Surrogate-model predictions

surrogate HSE06 hybrid DFT predicts that a Mn–Sc defect pair (Mn_{i}–Sc_{Hf}) in ferroelectric orthorhombic hafnium oxide (remark: shallow levels aren't counted) has a transition level below conduction band (+2/+1) of 3.68 eV.

surrogate HSE06 hybrid DFT predicts that a Li–Mg defect pair (Li_{i}–Mg_{Zr}) in HfZrO4 (HZO) in Pc, monoclinic (ordered mixed crystal) has a binding energy (positive if they attract) (between neutral defects) of 4.84 eV.

ML-estimated HSE06 hybrid DFT predicts that Si on Al's site next to Sn on Al's site in alpha-Al2O3 in R-3c has a binding energy (positive if they attract) (Si_Al(-1) + Sn_Al(-1) → Si_Al–Sn_Al(-2)) of 1 eV.

estimated HSE06 hybrid DFT predicts that a Cl–Cl defect pair (Cl_{N}–Cl_{N}) in AlN (aluminum nitride) (remark: shallow levels aren't counted) has a transition level above valence band (+1/0) of 4.82 eV.

ML-HSE06 hybrid DFT gives Hf on Zr's site next to S on O's site in monoclinic ZrO2 in P21/c a binding energy (positive if they attract) (Hf_Zr(0) + S_O(-1) → Hf_Zr–S_O(-1)) of 0.06 eV.

estimated HSE06 hybrid DFT predicts that a Zn–B defect pair (Zn_{C}–B_{Si}) in 4H-silicon carbide has a binding energy (positive if they attract) (B_Si(-1) + Zn_C(0) → B_Si–Zn_C(-1)) of 1.45 eV.